Estimates for ideal, clean interfaces

According to ML-estimated r²SCAN+rVV10, Hf$_2$S(0001) (P6$_3$/mmc) on top of MoN(10-10) (P6$_3$mc) has a work of separation of 4.68 J/m². At the ML-estimated r²SCAN+rVV10 level, InBO$_3$(10-14) (R-3c) on top of ZnTiO$_3$(10-14) (R-3) shows a work of separation of 1.48 J/m². At the ML-estimated r²SCAN+rVV10 level, Pm-3m RuAl(110) on Ima2 Ba2In2O5(100) (remark: this method failed a lab check: work of separation) shows a work of separation of 2.29 J/m². At the ML-estimated r²SCAN+rVV10 level, Ti$_5$Si$_3$(0001) (P6$_3$/mcm) on top of Hf$_2$N$_2$S(0001) (P-3m1) (remark: this method failed a lab check: work of separation) shows a work of separation of 2.29 J/m². At the ML-estimated r²SCAN+rVV10 level, Ti$_2$O(01-11) (P-3m1) on top of Co$_2$FeSi(110) (Fm-3m) shows a work of separation of 3.85 J/m². According to ML-estimated r²SCAN+rVV10, Fd-3m ZrW2(110) on Pnma Ni3B(011) has a work of separation of 6.35 J/m². According to ML-estimated r²SCAN+rVV10, Nb$_3$Si$_2$(110) (P4/mbm) on top of HfSi$_2$(010) (Cmcm) has a work of separation of 4.01 J/m². According to ML-estimated r²SCAN+rVV10, the RuSi(110) (caesium chloride structure)–Sc(0001) interface (remark: this method has passed no lab check, and failed one on pairs that react) has a work of separation of 3.64 J/m². At the ML-estimated r²SCAN+rVV10 level, Si$_3$Ge(110) (P-4m2) [diamond structure (100)] on top of BaMoO$_4$(112) (I4$_1$/a) shows a work of separation of 0.89 J/m². At the ML-estimated r²SCAN+rVV10 level, ZrB$_2$(0001) (P6/mmm) on top of Ru(10-10) (P6$_3$/mmc) shows a work of separation of 5.78 J/m². According to ML-estimated r²SCAN+rVV10, Ta$_2$Si(211) (I4/mcm) on top of BN(100) (F-43m) (remark: this method failed a lab check: work of separation) has a work of separation of 3.22 J/m². According to ML-estimated r²SCAN+rVV10, Pd$_{20}$Te$_7$(01-12) (R-3) on top of AgCuS(110) (Cmcm) (remark: this method failed a lab check: work of separation) has a work of separation of 1.41 J/m². According to ML-estimated r²SCAN+rVV10, Pd(111) on TaN-ended Ta2N(11−21) (ε-Fe2N structure) (remark: this method has passed no lab check, and failed one on pairs that react) has a work of separation of 4.6 J/m². At the ML-estimated r²SCAN+rVV10 level, the rock-salt GdSb(100)/rhombohedral LiCoO2(10-14) interface (remark: this method failed a lab check: work of separation) shows a work of separation of 1.66 J/m². According to ML-estimated r²SCAN+rVV10, Pm-3m NiAl(110) on Fd-3m Fe3O4(110) has a work of separation of 2.54 J/m². According to ML-estimated r²SCAN+rVV10, the Ta$_3$N$_5$(011) (pseudobrookite structure)–Pt(111) interface (remark: this method failed its lab check) has a work of separation of 1.88 J/m². At the ML-estimated r²SCAN+rVV10 level, TaSe$_3$(10-1) (P2$_1$/m) on top of Ir$_4$Si$_5$(10-1) (P2$_1$/m) shows a work of separation of 1.26 J/m². At the ML-estimated r²SCAN+rVV10 level, Fd-3m MgCu2(100) on P-3m1 PtTe2(0001) shows a work of separation of 1.29 J/m². At the ML-estimated r²SCAN+rVV10 level, InGaP$_2$(100) (P-4m2) [zincblende (110)] on top of Si(110) (Fd-3m) shows a work of separation of 2.8 J/m². At the ML-estimated r²SCAN+rVV10 level, RbO(011) (Immm) on top of Al$_6$Ge$_5$(10-11) (R-3c) shows a work of separation of 0.67 J/m². According to ML-estimated r²SCAN+rVV10, YSb(100) (Fm-3m) on top of Cu$_2$MgSiS$_4$(010) (Pmn2$_1$) (remark: this method failed a lab check: work of separation) has a work of separation of 0.49 J/m². At the ML-estimated r²SCAN+rVV10 level, MnAl(001) (P4/mmm) on top of LaSeF(10-12) (P6$_3$/mmc) (remark: this method failed a lab check: work of separation) shows a work of separation of 1.28 J/m². At the ML-estimated r²SCAN+rVV10 level, MnPd(001) (P4/mmm) on top of Ir$_3$Ge$_7$(100) (Im-3m) shows a work of separation of 3.1 J/m². At the ML-estimated r²SCAN+rVV10 level, Pb(111) (Fm-3m) on top of Pt(110) (Fm-3m) shows a work of separation of 3.32 J/m². At the ML-estimated r²SCAN+rVV10 level, Fe(110) (Im-3m) on top of V$_2$AlC(10-10) (P6$_3$/mmc) shows a work of separation of 2.94 J/m². According to ML-estimated r²SCAN+rVV10, BiOI(001) (P4/nmm) on top of LaP(100) (Fm-3m) has a work of separation of 0.38 J/m². According to ML-estimated r²SCAN+rVV10, R-3m NaLuS2(0001) on P-3m1 ZrS2(0001) has a work of separation of 0.57 J/m². At the ML-estimated r²SCAN+rVV10 level, Ru$_2$Si(010) (Pnma) on top of Rb$_2$PtS$_2$(001) (Immm) (remark: this method failed a lab check: work of separation) shows a work of separation of 0.57 J/m². According to ML-estimated r²SCAN+rVV10, YTaO$_4$(001) (P2/c) on top of RbI(100) (Fm-3m) has a work of separation of 0.62 J/m². At the ML-estimated r²SCAN+rVV10 level, IrO$_2$(101) (P4$_2$/mnm) on top of GdAlO$_3$(110) (Pnma) (remark: this method failed a lab check: work of separation) shows a work of separation of 2.36 J/m². According to ML-estimated r²SCAN+rVV10, HfMo$_2$(110) (Fd-3m) on top of YSi$_2$(001) (I4$_1$/amd) has a work of separation of 4.14 J/m². At the ML-estimated r²SCAN+rVV10 level, Pm-3m CoAl(110) on Fm-3m SrS(100) (remark: this method failed a lab check: work of separation) shows a work of separation of 0.79 J/m².